Task: estimate the ML-r2SCAN+U result for SnPtO4 (space group P21/c).
Answer: estimated band gap 1.02 eV

Q: What does ML-HSE06 hybrid DFT give for NaCaAlAs2 (space group Cmc21)?
A: The estimated band gap is 1.64 eV.

Q: What does ML-r2SCAN meta-GGA give for Ba2SrSbN (space group P4/mmm)?
A: The phonon-limited resistivity at 300 K is 83 μΩ cm.

Q: What does ML-r2SCAN with HSE06 band edges give for a Hf interstitial in Ca2Hf7O16 (space group R-3) (in the growth regime where the defect forms most readily) (remark: further charges may be stable)?
A: The formation energy with Fermi level in mid gap is 0.64 eV.

Task: estimate the ML-r2SCAN meta-GGA result for Pd5GeSe2 (space group I4/mmm).
Answer: phonon-limited resistivity at 300 K 56 μΩ cm

Task: estimate the ML-r2SCAN and r2SCAN+rVV10 result for KHgSbS3 (space group C2/c).
Answer: static dielectric constant 14.1

Task: estimate the ML-HSE06 with spin–orbit coupling result for the junction between In0.0625Al0.9375As0.3125Sb0.6875 and AlxGa1−xSb (x = 0.3125) on GaAs(110) (remark: this method failed a lab check).
Answer: hole barrier from the first layer into the second -0.53 eV

Task: estimate the ML-HSE06 with spin–orbit coupling result for the junction between Si0.25Ge0.71875Sn0.03125 and Si1−xGex (x = 0.3125) on In0.05Ga0.95As(001) (remark: this method failed a lab check).
Answer: electron barrier from the first layer into the second -0.45 eV

Task: estimate the ML-r2SCAN meta-GGA result for Ti5Ni4Mo8Pt15 (space group Pmmm).
Answer: plasma frequency 3.36 eV

Task: estimate the ML-r2SCAN meta-GGA result for TmAl2Ge2 (space group P-3m1).
Answer: phonon-limited resistivity at 300 K 17.1 μΩ cm

Q: What does ML-r2SCAN with HSE06 band edges give for ZrH on AlGaN2(10-10) (remark: this method failed a lab check)?
A: The electron barrier is 1.46 eV.

Task: estimate the ML-r2SCAN+rVV10 result for Ge3Pb12O17 (space group P-6).
Answer: hole mass 4.6 m_e

Q: What does ML-r2SCAN+rVV10 with HSE06 band edges give for monolayer HfSe2 on Cd(10-10) (remark: this method failed a lab check)?
A: The electron barrier is 0.20 eV.

Task: estimate the ML-HSE06 with spin–orbit coupling result for InP/Al0.25Ga0.75As on GaP0.375Sb0.625(001) (remark: this method failed a lab check).
Answer: electron barrier from the first layer into the second 0.14 eV

Q: What does ML-r2SCAN+rVV10 give for the (102) surface of Pt2CrTi (space group P21)?
A: The surface energy is 2.33 J/m2.

Q: What does ML-r2SCAN meta-GGA give for Li6CdSbAsSe7 (space group P-62c)?
A: The estimated band gap is 1.19 eV.

Task: estimate the ML-r2SCAN+rVV10 with HSE06 band edges result for cubic Ge(100) deposited on cubic Bi12GeO20(110).
Answer: valence offset (film less substrate) 2.51 eV

Q: What does ML-r2SCAN meta-GGA give for TaSbO4F2 (space group Pnma) (300 K)?
A: The isotopically pure lattice thermal conductivity is 7.7 W/(m K).

Task: estimate the ML-r2SCAN meta-GGA result for a film of largely disordered LaMg on amorphous SiO2 (remark: a learned potential made the glass; this method failed a lab check).
Answer: effective work function 3.08 eV

Q: What does ML-r2SCAN meta-GGA give for the Cd2MgO3 (010) surface (space group Cmc21)?
A: The ionization energy is 5.82 eV.

Task: estimate the ML-r2SCAN meta-GGA result for Dy3Zr5TaAl4Fe4 (space group P1).
Answer: bulk modulus 95 GPa

Task: estimate the ML-r2SCAN+rVV10 result for C14H10N2O5Zn (space group P2/c).
Answer: hole mass 6.6 m_e

Task: estimate the ML-r2SCAN+rVV10 with HSE06 band edges result for the Ta(110)/BaO-terminated BaZrO3(001) interface.
Answer: electron barrier 0.45 eV

Q: What does ML-r2SCAN+rVV10 give for an Au(111) contact to monolayer MoSSe (Se side down)?
A: The unrelaxed work of separation is 0.63 J/m².

Q: What does ML-r2SCAN meta-GGA give for the (0001) surface of Na3InTe3 (space group P63/m)?
A: The ionization energy is 5.10 eV.

Q: What does ML-r2SCAN meta-GGA give for the Ga3Sn (111) surface (space group Pm-3m)?
A: The work function is 4.12 eV.

Task: estimate the ML-DD-RSH-CAM result for Mg on the Ga site in Cu2Ga2Te3S (space group C2) (remark: further charges may be stable).
Answer: transition level above valence band (0/-1) 0.03 eV

Q: What does ML-r2SCAN meta-GGA give for the Ta3V3B4 (100) surface (space group Amm2)?
A: The work function is 4.00 eV.

Q: What does ML-r2SCAN+rVV10 with HSE06 band edges give for I on the Te site in Cu2CdSnTe4 (space group I-42m) (in the growth regime where the defect forms most readily) (remark: further charges may be stable)?
A: The formation energy with Fermi level in mid gap is 0.96 eV.

Q: What does ML-r2SCAN+rVV10 give for a neutral Np vacancy in LaNpSb2 (space group P4/nmm) (Np-rich)?
A: The formation energy is 2.31 eV.

Q: What does ML-r2SCAN meta-GGA give for Ti3Nb3Au2N5 (space group Pm-3m)?
A: The phonon-limited resistivity at 300 K is 54 μΩ cm.

Q: What does ML-r2SCAN+rVV10 give for a cubic Nb(110)/hexagonal CrSb(0001) junction (remark: this method failed a lab check)?
A: The work of separation is 3.25 J/m².